Estimates, from a fitted model

# ML-estimated refractive index n
Ca₂.₉₅Sr₀.₀₅Fe₂Ge₃O₁₂ [Ia3̄d, #230] = 1.95
La₂CuSi₃O₁₀ = 1.75
KScSi₂O₆ = 1.67
cesium lithium fluoride (Cs₀.₈Li₀.₂F) = 1.48
magnesium tungsten oxide (MgW₂O₇) = 1.77
KGa(SO4)2 = 1.57
lithium yttrium bismuth oxide (LiYBi₂O₅) = 2.23
Eu₂OIBr = 2.07
NdO₃Tb [Pnma, #62] = 2.09
potassium chromium hydride (K₃Cr₂H₉) = 1.75
iron titanium fluoride (FeTiF₆) = 1.60
BaSr₂TeO₆ [Fm3̄m, #225] = 1.85
Eu3Nb2S8 = 2.88
Fe₂As₄Pb₃O₁₆ = 2.06
copper aluminum lanthanum selenide (CuAl₀.₉₈La₀.₀₂Se₂) = 2.53
GeIn₆Te₁₀ = 3.23
lithium lutetium holmium fluoride (LiLu₀.₉₉Ho₀.₀₁F₄) [I4₁/a, #88] = 1.47
ScBSb₆W₃O₂₁ = 2.27
K₃Rb₃Zn₂C₄TeO₁₆ = 1.60
Li₃MnInIO₇ = 1.93
NaHgBr₃(H₂O)₂ = 1.76
Ca₁₀Fe₂Co₆SnO₂₄ = 2.17